Surrogate-model predictions

3C-SiC, complex of Au replacing a Si atom and a Sn atom occupying a C site / ML-HSE06 (remark: shallow levels aren't counted) / transition level below conduction band (+1/0): 1.6 eV
hexagonal La2O3 (P-3m1), missing La atom paired with a Li interstitial / ML-predicted HSE06 (remark: shallow levels aren't counted) / charge transition level (+1/0) below the conduction band minimum: 4.51 eV
polar orthorhombic HfO2, nearest-neighbour configuration of Zr at a site normally held by Hf and a single B atom replacing Hf / ML-estimated HSE06 (remark: shallow levels aren't counted) / transition level below conduction band (0/-1): 4.98 eV
w-AlN, Na_Al-Zr_Al pair / surrogate HSE06 (remark: shallow levels aren't counted) / +1/0 transition level relative to the CBM (downward): 4.81 eV
silicon, cobalt interstitial beside substitutional arsenic on the silicon sublattice / ML-HSE06 (remark: shallow levels aren't counted) / energy of the +2/+1 transition below the conduction band bottom: 0.48 eV
α-quartz GeO2, nearest-neighbor pair of N on the O site and Ca replacing a Ge atom / surrogate HSE06 (remark: shallow levels aren't counted) / energy of the +2/+1 transition below the conduction band bottom: 3.76 eV
bixbyite Y2O3, 1NN complex of Sc substituting for Y with the Zn-on-Y substitution / ML-estimated HSE06 (remark: shallow levels aren't counted) / ε(0/-1) measured down from the conduction band edge: 4.5 eV
β-Si3N4, Br on the N sublattice adjacent to Al at a site normally held by Si / estimated HSE06 (remark: shallow levels aren't counted) / ε(-1/-3) measured down from the conduction band edge: 0.01 eV
InGaZnO4 (P2/m), Mg replacing a Ga atom beside Fe on the Ga site, an ordered alloy / surrogate HSE06 (remark: shallow levels aren't counted) / transition level below conduction band (0/-1): 2.15 eV
α-Al2O3 (R-3c), complex of substitutional La on the Al sublattice and Te substituting for O / ML-HSE06 (remark: shallow levels aren't counted) / distance of the +1/0 level below the conduction band: 5.63 eV
diamond, molybdenum substituting for carbon paired with tin substituting for carbon / ML-predicted HSE06 (remark: shallow levels aren't counted) / ε(0/-1) measured down from the conduction band edge: 1.01 eV
HfZrO4 (Pc), interstitial F in the first coordination shell of O at an interstitial site, an ordered alloy / ML-HSE06 (remark: shallow levels aren't counted) / charge transition level (+1/-1) below the conduction band minimum: 4.28 eV
zinc-blende AlAs, complex of O on the As sublattice and Nb on the Al sublattice at nearest-neighbour separation / surrogate HSE06 (remark: shallow levels aren't counted) / E_C − ε(+1/0): 0.83 eV
bixbyite Sc2O3, P on Sc's site next to a vacancy of O / ML-HSE06 (remark: shallow levels aren't counted) / transition level below conduction band (+1/0): 1.56 eV
alpha-quartz SiO2 (P3221), Cu occupying one Si site next to substitutional Se on the O site / ML-predicted HSE06 (remark: shallow levels aren't counted) / -1/-2 thermodynamic level below the CBM: 2.42 eV
monoclinic ZrO2 (P21/c), Nb occupying one Zr site paired with Ti occupying one Zr site at nearest-neighbour distance / surrogate HSE06 (remark: shallow levels aren't counted) / charge transition level (0/-1) below the conduction band minimum: 1.21 eV
rock-salt MgO, nearest-neighbor pair of a V_Mg vacancy and substitutional S on the O sublattice / ML-estimated HSE06 (remark: shallow levels aren't counted) / transition level below conduction band (0/-2): 4.36 eV
bixbyite In2O3 (Ia-3), one Li atom in an interstitial position with one Mg atom in place of a host In atom as its nearest neighbour / surrogate HSE06 (remark: shallow levels aren't counted) / depth of the +1/0 level below the CBM: 2.23 eV
β-Ga2O3 (C2/m), Sn occupying one Ga site as a nearest neighbour of the N_O substitutional defect / ML-predicted HSE06 (remark: shallow levels aren't counted) / +1/0 thermodynamic level below the CBM: 2.49 eV
bulk 2H-WSe2, C_W-Re_W pair / ML-estimated HSE06 (remark: shallow levels aren't counted) / transition level below conduction band (0/-1): 0.84 eV
HfSiO4 (I41/amd), Zn on Si's site next to Zn on Si's site / surrogate HSE06 (remark: shallow levels aren't counted) / ε(0/-1) measured down from the conduction band edge: 5.83 eV
zinc-blende GaAs (F-43m), Hf substituting for Ga next to N at an interstitial site / ML-HSE06 (remark: shallow levels aren't counted) / E_C − ε(+1/0): 1.14 eV
CuAu-type InGaAs2, extra, interstitial F atom beside a B atom occupying a Ga site, an ordered alloy / estimated HSE06 (remark: shallow levels aren't counted) / depth of the 0/-1 level below the CBM: 0.39 eV
orthorhombic Si2N2O, C_N-Ta_Si complex / ML-estimated HSE06 (remark: shallow levels aren't counted) / depth of the 0/-1 level below the CBM: 1.12 eV
tetragonal rutile SnO2, nearest-neighbor pair of a Co_i interstitial and a Br_O substitution / ML-HSE06 (remark: shallow levels aren't counted) / +4/+3 level below the conduction band minimum: 2.65 eV
α-SnO (P4/nmm), W on Sn's site next to interstitial vanadium (V, which isn't a vacancy) / ML-HSE06 (remark: shallow levels aren't counted) / transition level ε(2+/3+) measured down from the CBM: 0.33 eV
cubic BN, complex of one Y atom in place of a host B atom and substitutional C on the B site at nearest-neighbour separation / ML-HSE06 (remark: shallow levels aren't counted) / +1/-1 thermodynamic level below the CBM: 0.98 eV
wurtzite GaN (P63mc), one Hf atom in place of a host Ga atom and K occupying one Ga site side by side / ML-HSE06 (remark: shallow levels aren't counted) / distance of the 0/-1 level below the conduction band: 2.21 eV
cuprite Cu2O, interstitial H atom directly beside an extra C atom between lattice sites / estimated HSE06 (remark: shallow levels aren't counted) / CBM-referenced depth of ε(0/-1): 0.85 eV
bulk 2H-MoS2, Re_Mo-Ti_Mo complex / ML-predicted HSE06 (remark: shallow levels aren't counted) / CBM-referenced depth of ε(0/-1): 1.23 eV
ceria (CeO2) (Fm-3m), nearest-neighbour pair of Ge at a site normally held by Ce and a single P atom replacing O / ML-predicted HSE06 (remark: shallow levels aren't counted) / transition level below conduction band (+3/+1): 1.35 eV